Surrogate-model predictions

Formula, Symmetry, System, Theory, Migration barrier [eV]
bixbyite scandium oxide, -, "diffusion of interstitial Lu, q = +3", estimated HSE06, 2.2
diamond-cubic carbon, -, "diffusion of interstitial As, q = 0", ML-predicted r2SCAN, 3.77
Y2O3, Ia-3, "Sr migration by the interstitial mechanism, bixbyite, charge +2", ML-predicted HSE06, 1.71
aluminum nitride (AlN), -, "diffusion of interstitial Ag, q = +2", estimated r2SCAN, 0.85
3C-silicon carbide, -, "vacancy-assisted diffusion of substitutional N on Si sites, q = 0", ML-r2SCAN, 6.18
zinc oxide (ZnO), -, "diffusion of interstitial H, q = -1", ML-r2SCAN, 1.13
HfO2, P21/c, "N migration by the interstitial mechanism, monoclinic, charge -3", ML-r2SCAN, 2.35
rhombohedral lanthanum aluminate, -, "diffusion of interstitial Sn, q = +4", surrogate r2SCAN, 2.2